Machine-learning estimates, not calculations

We ran surrogate r2SCAN+rVV10 on a Pmmn Cu3Al(100)/R-3m KNdTe2(0001) stack (remark: this method failed a lab check: work of separation) and found that its work of separation (WoS) is 0.4 J m-2.

We ran surrogate r2SCAN+rVV10 on Fm-3m LiI(100) on Fm-3m CrN(100) and found that its work of separation (WoS) is 0.5 J m-2.

We ran surrogate r2SCAN+rVV10 on an I4/mmm In(101)/R-3m LiCoO2(0001) stack (remark: this method failed a lab check: work of separation) and found that its work of separation (WoS) is 0.7 J m-2.

We ran surrogate r2SCAN+rVV10 on a P31c Si3N4(10-10)/Fm-3m CeO2(110) stack and found that its work of separation (WoS) is 2.4 J m-2.

When Cmcm ZrSi(010) on F-43m CuI(100) is calculated with surrogate r2SCAN+rVV10 (remark: this method failed a lab check: work of separation), the work of separation (WoS) is 0.8 J m-2.

We ran surrogate r2SCAN+rVV10 on I4/mcm Nb5Si3(100) on Pm-3m TmIn3(100) and found that its work of separation (WoS) is 2.9 J m-2.

We ran surrogate r2SCAN+rVV10 on an Im-3m Ta(110)/F-43m CdTe(111)B stack (remark: this method failed a lab check: work of separation) and found that its work of separation (WoS) is 2.3 J m-2.

We ran surrogate r2SCAN+rVV10 on Fm-3m ZrN(100) on I4/mmm SrGa4(101) and found that its work of separation (WoS) is 1.5 J m-2.

We ran surrogate r2SCAN+rVV10 on I4/mcm Ta2B(001) on P63/mmc SrCuAs(10-10) (remark: this method failed a lab check: work of separation) and found that its work of separation (WoS) is 2.4 J m-2.

When Pm-3m TmMg(100) on F-43m HoNiSb(110) is calculated with surrogate r2SCAN+rVV10 (remark: this method failed a lab check: work of separation), the work of separation (WoS) is 2.4 J m-2.

When Pnma FeB(001) on R-3m NaTmS2(10-14) is calculated with surrogate r2SCAN+rVV10 (remark: this method failed a lab check: work of separation), the work of separation (WoS) is 1.5 J m-2.

When a Pbcn W2C(111)/P6/mmm ThIr5(11-21) stack is calculated with surrogate r2SCAN+rVV10, the work of separation (WoS) is 4.9 J m-2.

When a Pa-3 PdAs2(111)/Fm-3m Li2O(111) stack is calculated with surrogate r2SCAN+rVV10 (remark: this method failed a lab check: work of separation), the work of separation (WoS) is 0.7 J m-2.

We ran surrogate r2SCAN+rVV10 on a Fm-3m YPo(100)/Cc Cu2GeS3(010) stack (remark: this method failed a lab check: work of separation) and found that its work of separation (WoS) is 1.6 J m-2.

We ran surrogate r2SCAN+rVV10 on a Pm-3m LaPd3(111)/P6/mmm FeSn(0001) stack and found that its work of separation (WoS) is 2.5 J m-2.

When a P6_3/mmc Ta4AlC3(0001)/P4_2/n Zr3Ge(100) stack is calculated with surrogate r2SCAN+rVV10, the work of separation (WoS) is 3.8 J m-2.